Provenance: each value below was estimated by a machine-learned model emulating the named method, and none was calculated or measured. Some random noise has been added.

Within the ML-predicted r2SCAN+rVV10 approximation, the interfacial work of separation for a film of Sn(100) on B-type pentoxide-type Ta2O5(100) with 11.2 atoms of N per square nanometre at the interface (remark: this method failed a lab check: a work of adhesion's change between two substrates) takes the value 0.6 J/m².
The ML-predicted r2SCAN+rVV10 value of the work of separation for Ag(111) on HfO2(111) (baddeleyite structure) with a sheet density of 1.2e15 C atoms per cm² trapped beneath the film (remark: this method failed a lab check: a work of adhesion's change between two substrates) is 0.42 J/m².
If ML-predicted r2SCAN+rVV10 is used for the interface between Cr(110) and KCl(110) (rock salt structure) containing 10.0 atoms of Cl per square nanometre (remark: this method failed a lab check: a work of adhesion's change between two substrates), the resulting relaxed separation work is 0.5 J/m2.
What does ML-predicted r2SCAN give for the relaxed film-substrate work of separation of the Ag(111)/W-ended WC(0001) (tungsten carbide structure) interface after the addition of Cl at an areal density of 5.9 nm^-2 (remark: not checked against measurements)? 0.01 J/m².
Within the ML-predicted r2SCAN approximation, the relaxed separation work for Cr(110) deposited over Mn at 13.5 atoms per nm² on N-ended TaN(0001) (tungsten carbide structure) (remark: not checked against measurements) takes the value about 4.6 J/m2.
In the case of Sn(100) deposited over 0.58 ML of B on delafossite-type PdCoO2(01-12) (remark: this method has passed no lab check, and failed one on pairs that react), the work of separation (relaxed, with the impurity staying on whichever surface gives the lower energy) from ML-predicted r2SCAN+rVV10 is about 0.8 J/m².
ML-predicted r2SCAN relaxed work of separation (cost per unit area of detaching the film, with the impurity on the more favourable face) for the Bi(0001)/Mo-ended rhombohedral MoB2-type MoB2(0001) interface with 11.2 atoms/nm² of Cr (remark: not checked against measurements): 2.4 J/m².
At the ML-predicted r2SCAN+rVV10 level, the work of separation after relaxation for the Pd(111)-on-baddeleyite-type HfO2(111) interface carrying 7.2e14 atoms/cm² of B (remark: this method failed a lab check: a work of adhesion's change between two substrates) is about 1.2 J/m2.
